Estimated by a model fitted to DFT

rutile GeO2, Ca(Ge) diffusing via V(Ge), q = -6 / estimated r2SCAN / long-range migration barrier 2.48 eV
diamond-cubic Ge [Fd-3m], vanadium (V, which isn't a vacancy) on Ge's site next to interstitial Mn / ML-HSE06 hybrid DFT (remark: shallow levels aren't counted) / (0/+) CTL above the VBM 0.51 eV
α-Al2O3, Ca_Al-Hf_Al pair / ML-predicted HSE06 (remark: shallow levels aren't counted) / (0/-1) level measured from the valence band maximum 7.19 eV
zinc-blende BAs, interstitial Be next to interstitial H / ML-estimated HSE06 (remark: shallow levels aren't counted) / (0/-1) level measured from the valence band maximum 1.04 eV
rutile SnO2 [P42/mnm], interstitial C beside Y at a Sn site / ML-HSE06 / fixed-charge binding energy (q = +1) 1.42 eV
monoclinic ZrO2, manganese atom at an interstitial site beside silicon on the zirconium site / ML-estimated HSE06 / binding energy of the +1 complex 1.28 eV
α-quartz SiO2, Li at a site normally held by Si directly beside substitutional Hf on the Si site / surrogate HSE06 / association energy for Hf_Si(0) + Li_Si(0) → Hf_Si–Li_Si(0) 1.72 eV
Ir, vacancy-mediated vanadium diffusion on the Ir sublattice / surrogate r2SCAN meta-GGA / migration barrier 2.29 eV
monoclinic HfO2, Si at a site normally held by Hf adjacent to interstitial Co / surrogate HSE06 / binding energy, neutral complex from neutral partners 1.24 eV
bixbyite In2O3, Zn substituting for In next to a vacancy on the O site / ML-predicted HSE06 / Fermi-level-dependent binding energy at the conduction band's bottom 1.36 eV
zinc-blende GaP, complex of C at a site normally held by P and O at a site normally held by P at nearest-neighbour separation / surrogate HSE06 (remark: shallow levels aren't counted) / ε(-1/-2) referenced to the valence band edge 1.77 eV
β-Ga2O3, Mo on Ga's site next to interstitial Li / estimated HSE06 (remark: shallow levels aren't counted) / transition level for +3/+2 relative to the VBM 1.7 eV
2H-WSe2, nearest-neighbor pair of interstitial Cu and Sn in place of one W atom / ML-predicted HSE06 / reaction energy gain for Sn_W(-2) + Cu_i(+1) → Sn_W–Cu_i(-1) 0.92 eV
bixbyite Y2O3, Be at an interstitial site and F at a site normally held by O side by side / ML-estimated HSE06 / pair binding energy (F_O(+1) + Be_i(0) → F_O–Be_i(+1)) 0.27 eV
2H-WS2 [P63/mmc], Y on the W sublattice directly beside a single Zr atom replacing W / ML-predicted HSE06 (remark: shallow levels aren't counted) / 0/-1 level relative to the VBM 0.32 eV
tetragonal SrTiO3, F on O's site next to Ta on Sr's site / ML-predicted HSE06 / binding energy in the neutral charge state -0.07 eV
beta-Si3N4 [P63/m], nearest-neighbour pair of Al on the Si sublattice and Li on the Si sublattice / ML-HSE06 / binding energy, neutral complex from neutral partners 0.72 eV
HfZrO4 [Pc], C on the Hf sublattice as a nearest neighbour of substitutional S on the O site, an ordered alloy / estimated HSE06 (remark: shallow levels aren't counted) / E(+8/+6) − E_VBM 0.63 eV
ZB GaAs, substitutional nitrogen on the arsenic sublattice next to a C_i interstitial / ML-predicted HSE06 / pair binding energy for a Fermi level at the valence band's top 1.29 eV
wurtzite GaN, Ta substituting for Ga paired with a vacant N site / ML-estimated HSE06 (remark: shallow levels aren't counted) / +1/0 level relative to the VBM 2.43 eV
Cu2O [Pn-3m], mobile interstitial P carrying total charge +1, cuprite / estimated r2SCAN / migration energy 0.84 eV
SiGe, ordered as zinc blende (the real alloy is random), C on Ge's site next to interstitial N / ML-predicted HSE06 (remark: shallow levels aren't counted) / thermodynamic charge transition level (0/-1) from the valence band 0.57 eV
rhombohedral LaAlO3 [R-3c], nearest-neighbour pair of an extra Fe atom between lattice sites and a single Si atom replacing O / estimated HSE06 / binding energy (positive if they attract) (Si_O(+2) + Fe_i(+1) → Si_O–Fe_i(+3)) 0.92 eV
cubic Sc2O3 [Ia-3], complex of scandium on the oxygen site and zinc substituting for scandium / surrogate HSE06 (remark: shallow levels aren't counted) / distance of the -2/-4 level below the conduction band 0 eV
C [Fd-3m], vacancy-mediated Nb_C (V_C partner) in charge state 0, diamond-cubic / surrogate HSE06 / energy barrier for diffusion (excluding formation) 9.03 eV
Rh [Fm-3m], In hopping via vacancies, fcc, on Rh's site, paired with a vacancy of Rh / ML-estimated r2SCAN / migration enthalpy 1.98 eV
InGaZnO4 [P2/m], B_In substitution paired with gallium in place of one zinc atom, an ordered alloy / estimated HSE06 / binding energy associated with B_In(0) + Ga_Zn(+1) → B_In–Ga_Zn(+1) 0.14 eV
zinc-blende SiC, nearest-neighbour configuration of the Be_i defect and one Li atom in an interstitial position / ML-HSE06 (remark: shallow levels aren't counted) / E_C − ε(+3/+1) 0.76 eV
CuAu-type InGaAs2, nearest-neighbour pair of Zn on the Ga sublattice and W occupying one In site, an ordered alloy / ML-HSE06 (remark: shallow levels aren't counted) / thermodynamic +2/+1 level above the valence band 0.31 eV
wurtzite BeO [P63mc], nearest-neighbor pair of a missing oxygen atom and substitutional strontium on the beryllium sublattice / ML-estimated HSE06 / binding energy (positive if they attract) (Fermi level at the valence band's top) 2.26 eV
2H-MoS2, Ga on Mo's site next to Si on Mo's site / estimated HSE06 (remark: shallow levels aren't counted) / energy of the 0/-1 transition above the valence band top 0.18 eV
TiO2 [I41/amd], F(O) diffusing via V(O) with charge +1, anatase / ML-predicted HSE06 / diffusion barrier 2.44 eV